# Predictions of a model fitted to DFT for known or invented materials (not calculations)

formula, symmetry, case, theory, remark, result
Mn2Re, I4/mmm, (116) face, ML-DFT-LDA, -, work function Φ 4.66 eV
Ag2GeSeS2, Cmc21, "neutral silver vacancy (VAg), in the silver-rich limit", ML-r2SCAN+rVV10, -, E_f 0.63 eV
Fe3Co3Rh2, R-3m, (01-18) face, ML-r2SCAN meta-GGA, -, work function Φ 4.81 eV
"Pnma PrScO3(100) on top of Pmc21 AlInN2(100) [wurtzite (11-20)], lattice match 2", -, -, ML-r2SCAN+rVV10, this method failed a lab check, interfacial work of separation 2.40 J m⁻²